{"compound": "rhombohedral Ga₂Cu₂Al", "space_group": "R3̄m", "method": "ML-DFT-r2SCAN", "remark": "probably metallic, and in good metals electrons carry most of the heat", "minimal lattice thermal conductivity (k_min) [W/m·K]": 0.95}
{"compound": "trigonal GdTl₃Pd₇", "space_group": "P3̄m1", "method": "ML-DFT-r2SCAN", "interband contribution to ε2 at 1 eV": 36.5}
{"compound": "La4S3", "space_group": "R-3m", "method": "ML-r2SCAN+rVV10", "optical absorption per unit volume of a small spherical particle in water between 700 and 1350 nm [μm²/μm³]": 8.9}
{"compound": "monoclinic NaGdCuO₃", "space_group": "C2/m", "method": "ML-DFT-r2SCAN", "energy separation to the next conduction band of the same spin [eV]": 0.03}